Estimated by a model fitted to DFT

| compound | space group | system | functional | remark | result |
|---|---|---|---|---|---|
| hexagonal La2O3 | - | Se-on-O substitution paired with Li at a site normally held by La at nearest-neighbour distance | ML-HSE06 | shallow levels aren't counted | E(0/-2) − E_VBM 2.23 eV |
| β-Ga2O3 | - | As_O-H_i complex | ML-HSE06 | shallow levels aren't counted | transition level above valence band (+2/0) 2.02 eV |
| zircon-type ZrSiO4 | - | substitutional Cd on the Si site immediately neighbouring Nb occupying one Si site | surrogate HSE06 | - | binding energy of the complex formed via Cd_Si(-2) + Nb_Si(0) → Cd_Si–Nb_Si(-2) 0.18 eV |
| wurtzite GaN | - | Si on Ga's site next to interstitial Co | ML-predicted HSE06 | shallow levels aren't counted | +3/+2 charge-state transition energy above the VBM 0.78 eV |
| C | Fd-3m | nearest-neighbour pair of one P atom in place of a host C atom and interstitial Fe | ML-predicted HSE06 | - | stabilization energy of the pair in P_C(0) + Fe_i(0) → P_C–Fe_i(0) 1.75 eV |
| Si-I | - | F_Si-Mg_Si pair | ML-HSE06 | shallow levels aren't counted | +1/0 level relative to the VBM 0.75 eV |
| beta-Si3N4 | P63/m | Zr on Si's site next to interstitial Li | ML-estimated HSE06 | - | binding energy of the complex formed via Zr_Si(-1) + Li_i(+1) → Zr_Si–Li_i(0) 1.11 eV |
| monoclinic ZrO2 | P21/c | B_Zr-F_O complex | ML-estimated HSE06 | shallow levels aren't counted | ε(+2/+1) measured down from the conduction band edge 4.64 eV |